Machine-learning estimates, not calculations

compound, theory, remark, work of separation W_sep [J/m^2]
Ti₆Ge₅(010) [Ibam] on a Ge(100) [Fd3̄m] substrate, ML-estimated r2SCAN+rVV10, this method failed a lab check: work of separation, 2.1
V₃Ge(111) [Pm3̄n] on a ZnO(0001)A [P6₃mc] substrate, ML-estimated r2SCAN+rVV10, this method failed a lab check: work of separation, 3.92
TaO₂(101) [P4₂/mnm] on an Al₂O₃(0001) [R3̄c] substrate, ML-estimated r2SCAN+rVV10, this method failed a lab check: work of separation, 1.6
CsHgF₃(100) [Pm3̄m] on a LaBO₃(101) [Pnma] substrate, ML-estimated r2SCAN+rVV10, -, 1.07
Y₃Ge₄(001) [Cmcm] on a Mg(0001) [P6₃/mmc] substrate, ML-estimated r2SCAN+rVV10, -, 1.41
Au(111) [Fm3̄m] on a GaP(111)A [F4̄3m] substrate, ML-estimated r2SCAN+rVV10, this method failed a lab check: work of separation, 1.8
Rh(111) [Fm3̄m] on a Ta(100) [Im3̄m] substrate, ML-estimated r2SCAN+rVV10, -, 5.63
Ag₃Sn(001) [Pmmn] on a HfGe₂(001) [Cmcm] substrate, ML-estimated r2SCAN+rVV10, -, 1.54
MoP₂(111) [Cmc2₁] on a NbN(101̄0) [P6̄m2] substrate, ML-estimated r2SCAN+rVV10, -, 1.31
CuAu₃(100) [Pm3̄m] on a CuScO₂(112̄0) [P6₃/mmc] substrate, ML-estimated r2SCAN+rVV10, this method failed a lab check: work of separation, 1.31
Ti₃B₄(001) [Immm] on a Nb₂GaC(101̄0) [P6₃/mmc] substrate, ML-estimated r2SCAN+rVV10, -, 3.59
Mo₅Si₃(100) [I4/mcm] on a RuGe(100) [P2₁3] substrate, ML-estimated r2SCAN+rVV10, this method failed a lab check: work of separation, 4.2